At the ML-HSE06 level, Al_Ag in Li₂AgTaTe₄ (P4̄2m) (remark: further charges may be stable) shows a (+/0) defect level above the top of the valence band of 0.81 eV.
According to ML-r2SCAN with HSE06 band edges, Se_P in Ca₃UP₄ (P2/c) (remark: further charges may be stable) has a (+/0) defect level above the top of the valence band of 1.07 eV.
At the ML-HSE06 level, Mg on Cu's site in CuHg2AlSe4 (I-4) (remark: further charges may be stable) shows a (+/0) defect level above the top of the valence band of 0.84 eV.
According to ML-r2SCAN+rVV10 with HSE06 band edges, Gaᵢ in K₃Ga₂As₃ (P2₁/m) (remark: further charges may be stable) has a (+/0) defect level above the top of the valence band of 1.06 eV.